{"formula": "Na3GaP2", "sg": "Ibam", "case": "at 300 K", "xc": "ML-r²SCAN+rVV10", "phonon frequency at which cumulative κ_lat reaches 90% of the total [1/cm]": 192}
{"formula": "SrSc2Te8As4", "sg": "Immm, orthorhombic", "case": "calculated at 300 K", "xc": "ML-r²SCAN+rVV10", "phonon frequency at which cumulative κ_lat reaches 90% of the total [1/cm]": 127}
{"formula": "TiGeWO6", "sg": "P-31c", "case": "at 300 K", "xc": "ML-r²SCAN+U", "phonon frequency at which cumulative κ_lat reaches 90% of the total [1/cm]": 214}
{"formula": "NaCa7AlIr3O17", "sg": "Ima2, orthorhombic", "case": "calculated at 300 K", "xc": "ML-DFT-r2SCAN", "phonon frequency at which cumulative κ_lat reaches 90% of the total [1/cm]": 165}
{"formula": "BaRaMg2F8", "sg": "I-4, tetragonal", "case": "calculated at 300 K", "xc": "ML-DFT-r2SCAN", "phonon frequency at which cumulative κ_lat reaches 90% of the total [1/cm]": 158}
{"formula": "Ca(SH)2", "sg": "Pnnm", "case": "at 300 K", "xc": "ML-DFT-r2SCAN", "phonon frequency at which cumulative κ_lat reaches 90% of the total [1/cm]": 137}
{"formula": "Ca3(ScO3)P", "sg": "P6_3/mmc, hexagonal", "case": "calculated at 300 K", "xc": "ML-DFT-r2SCAN", "phonon frequency at which cumulative κ_lat reaches 90% of the total [1/cm]": 302}
{"formula": "ZnTe6O13", "sg": "I4/m, tetragonal", "case": "calculated at 300 K", "xc": "ML-r²SCAN+U", "phonon frequency at which cumulative κ_lat reaches 90% of the total [1/cm]": 164}